Estimates, from a fitted model

The ML-estimated electrical resistivity ρ of Ba₃FeO is on the order of 555 μΩ cm.